Predictions of a model fitted to DFT for materials that may not exist (not first-principles results):

| Crystal | Space group | Case | Method | Result |
|---|---|---|---|---|
| LaSiIr₄ | F-43m, cubic | - | ML-r2SCAN | reflectance at 650 nm 65.4 % |
| Ba₂CdO₃ | C2/c, monoclinic | T = 300 K | ML-r2SCAN | phonon frequency below which 50% of the heat is carried 36.2 1/cm |